Estimated by a model fitted to DFT

estimated HSE06 predicts that the Ti_Mo-Zr_Mo complex in bulk 2H-MoS2 has a binding energy with pair and constituents neutral of 0.3 eV.

ML-HSE06 gives the 1NN complex of the Ca-on-Zr substitution with Mg substituting for Zr in monoclinic ZrO2 [P21/c] a Fermi-level-dependent binding energy at mid-gap of -0.58 eV.

ML-estimated HSE06 gives the Sn_Si-Sn_Si pair in α-quartz SiO2 a reaction energy gain for Sn_Si(-1) + Sn_Si(0) → Sn_Si–Sn_Si(-1) of 0.13 eV.

ML-predicted HSE06 predicts that vacancy-mediated calcium diffusion in C [Fd-3m] (diamond-cubic, on C's site, paired with a vacancy of C, charge 0) has a migration barrier of 9.4 eV.

estimated HSE06 predicts that As on the O site paired with interstitial F in crystalline InGaZnO4, with Ga and Zn ordered in rows (remark: shallow levels aren't counted) has a transition level above valence band (+5/+4) of 0.15 eV.

ML-estimated HSE06 gives Fe migration by the vacancy mechanism in SiC [P63mc] (4H, on C's site, paired with a vacancy of C, charge +1) a migration enthalpy of 4.79 eV.

ML-predicted HSE06 gives a complex of F substituting for P and Sr in place of one In atom in zinc-blende InP an energy released by the reaction F_P(+2) + Sr_In(-1) → F_P–Sr_In(+1) of 1.65 eV.

ML-HSE06 predicts that the Nb_Mg-Se_O complex in rock-salt MgO (remark: shallow levels aren't counted) has a E(0/-1) − E_VBM of 6.29 eV.

ML-HSE06 gives the H_i-Ni_i pair in monoclinic HfO2 (remark: shallow levels aren't counted) a transition level above valence band (-2/-3) of 5.68 eV.

estimated HSE06 predicts that a vacancy of Ge next to interstitial Na in Ge-I has a neutral binding energy of 1.3 eV.

ML-predicted HSE06 predicts that the P-on-O substitution and W at a site normally held by Hf side by side in Hf0.5Zr0.5O2 in hafnia's polar orthorhombic form, with Hf and Zr in alternate (001) planes (remark: shallow levels aren't counted) has a transition level above valence band (+7/+5) of 1.74 eV.

ML-HSE06 predicts that the C_Ga-P_Ga pair in wurtzite GaN has an energy released by the reaction C_Ga(+1) + P_Ga(0) → C_Ga–P_Ga(+1) of 1.58 eV.